According to ML-r2SCAN+rVV10, Au₂S₅ (space group C2) has a crystal binding energy relative to isolated atoms of 3.22 eV per atom.

According to ML-DFT-r2SCAN, CrV₇ (space group I4/mmm) has a crystal binding energy relative to isolated atoms of 4.52 eV per atom.

At the ML-DFT-r2SCAN level, Zr2Zn2Cd2Ni9Au (space group P-3m1) shows a crystal binding energy relative to isolated atoms of 4.11 eV per atom.

At the ML-DFT-r2SCAN level, V2Pd3 (space group I4/mmm) shows a crystal binding energy relative to isolated atoms of 4.56 eV per atom.

At the ML-DFT-r2SCAN level, Zr₃CNS (space group P3̄m1) shows a crystal binding energy relative to isolated atoms of 7.01 eV per atom.

According to ML-DFT-r2SCAN, NiSi₆ (space group Imma) has a crystal binding energy relative to isolated atoms of 4.69 eV per atom.

According to ML-DFT-r2SCAN, AgHf₃ (space group Pm3̄m) has a crystal binding energy relative to isolated atoms of 5.40 eV per atom.

At the ML-DFT-r2SCAN level, Ag₂Pu₃Li₃Na₄Se₁₂ (space group P1̄) shows a crystal binding energy relative to isolated atoms of 3.52 eV per atom.

According to ML-DFT-r2SCAN, Sc4AlN5 (space group I4/m) has a crystal binding energy relative to isolated atoms of 6.33 eV per atom.

According to ML-r2SCAN+rVV10, ordered HfTe₁.₅Se₀.₅ (space group P2₁/m) has a crystal binding energy relative to isolated atoms of 5.02 eV per atom.

At the ML-DFT-r2SCAN level, Pd₃Ag₂₁Ni₇Co (space group I4/mmm) shows a crystal binding energy relative to isolated atoms of 3.30 eV per atom.

At the ML-DFT-r2SCAN level, AuAgAl₈Mg₄La₃ (space group R3̄m) shows a crystal binding energy relative to isolated atoms of 3.54 eV per atom.

According to ML-r2SCAN+rVV10, Mn₂Sc₈La₃Cs₉Te₁₈S₅ (space group Cc) has a crystal binding energy relative to isolated atoms of 4.24 eV per atom.

At the ML-DFT-r2SCAN level, AlBa₁₀As₅ (space group I422) shows a crystal binding energy relative to isolated atoms of 3.45 eV per atom.

According to ML-DFT-r2SCAN, LaNaO₂ (space group R3̄m) has a crystal binding energy relative to isolated atoms of 5.52 eV per atom.

At the ML-DFT-r2SCAN level, Al₃Y₂Si (space group Pmm2) shows a crystal binding energy relative to isolated atoms of 4.51 eV per atom.

According to ML-DFT-r2SCAN, Ac₂TlK₃O₆ (space group C2/m) has a crystal binding energy relative to isolated atoms of 4.60 eV per atom.

According to ML-DFT-r2SCAN, Zn₄AuPtLa₂ (space group Amm2) has a crystal binding energy relative to isolated atoms of 3.51 eV per atom.

According to ML-DFT-r2SCAN, IrInBeHfSr (space group C2/m) has a crystal binding energy relative to isolated atoms of 4.82 eV per atom.

According to ML-DFT-r2SCAN, AlRuTh₃ (space group Pm3̄m) has a crystal binding energy relative to isolated atoms of 5.84 eV per atom.

According to ML-DFT-r2SCAN, V4CrAl3 (space group Pmmm) has a crystal binding energy relative to isolated atoms of 4.38 eV per atom.

At the ML-r2SCAN+rVV10 level, ordered Na₀.₅Li₀.₅SrP (space group Pm) shows a crystal binding energy relative to isolated atoms of 3.30 eV per atom.

According to ML-DFT-r2SCAN, Cs2YRh4In3 (space group P-4m2) has a crystal binding energy relative to isolated atoms of 3.78 eV per atom.

At the ML-DFT-r2SCAN level, Ti₃ZnN₂ (space group P6₃/mmc) shows a crystal binding energy relative to isolated atoms of 5.58 eV per atom.